(114) Co9Si2Ni9 surface (I4/mmm); ML-r²SCAN; work function Φ: 4.99 eV
K3CuS2 (R-3c), at 300 K; ML-r²SCAN; isotopically pure κph: 1.75 W/(m K)
Cu2Mn4Sb3P3 (P-6m2); ML-r²SCAN; formation enthalpy: -0.20 eV atom⁻¹
R-3c NdAlO3(01-12)/P63mc AlN(11-20) heterostructure; ML-r²SCAN+rVV10 with HSE06 band edges (remark: 4f levels left out); hole barrier from NdAlO3 into AlN: -0.53 eV
MnNi4SbP3 (F-43m); ML-r²SCAN; electrical resistivity at 300 K: 35.0 μΩ cm
TiCu2Al on a CdZnTe2(001) substrate; ML-r²SCAN with HSE06 band edges (remark: this method failed a lab check); n-SBH: 0.60 eV
(301) Zr2N surface (P42/mnm); ML-r²SCAN; E_surf: 2.28 J/m2
Be3ZnTe4 (P-43m), point defect Fe_Be, in the growth regime where the defect forms most readily; ML-r²SCAN with HSE06 band edges (remark: further charges may be stable); defect formation energy with EF halfway between the VBM and CBM: 0.51 eV